Estimates from a network trained on simulations for known or invented materials

a film of P3121 BeF2 (10-11) on Pnma SrCaSi (100) was studied in ML-r2SCAN+rVV10 with HSE06 band edges, where its valence band step from SrCaSi to BeF2 equals -7.2 eV. a Mg (0001)/fluorite-type CaF2 (111) stack was studied in ML-r2SCAN+rVV10 (remark: this method failed a lab check), where its work of interfacial separation per unit area equals 0.3 J/m2. amorphous Co83Nb14Ta3 was studied in ML-r2SCAN (remark: a learned potential made the glass; the modulus is about 15% above a fully relaxed glass's), where its tensile modulus equals 161 GPa. Sr2LaYAg4 (space group P4/mmm) was studied in ML-r2SCAN, where its incompressibility equals 45 GPa. LuPaO4 (space group C2/m) was studied in ML-HSE06, where its estimated bandgap equals 4.5 eV. Within ML-r2SCAN+rVV10, Os(0001) on Ni2Si(100) (Co2Si structure) (remark: this method failed a lab check) is found to have a work of interfacial separation per unit area of 4.4 J/m2. Within ML-r2SCAN, Re-doped Mo at 500 K is found to have a grain boundary segregation free energy of -0.3 eV. Within ML-r2SCAN, Sr in Cu at 400 K is found to have a grain boundary segregation free energy of -2.0 eV. YSrTlS4 (space group Imma) was studied in ML-r2SCAN (remark: without LO-TO splitting), where its top zone-centre optical mode equals 316 cm⁻¹. a RuAl (110)/fluorite-type BaF2 (111) stack was studied in ML-r2SCAN+rVV10 (remark: this method failed a lab check), where its work of interfacial separation per unit area equals 0.6 J/m2. The (010) surface of LaMnO2 (space group Pbca) (from the bulk band edges) was studied in ML-r2SCAN, where its IP equals 3.2 eV. Within ML-r2SCAN+U+rVV10, CdI2 (space group P-3m1) (300 K) is found to have a lattice contribution to thermal conductivity in the isotopically pure limit of 1.2 W m⁻¹ K⁻¹.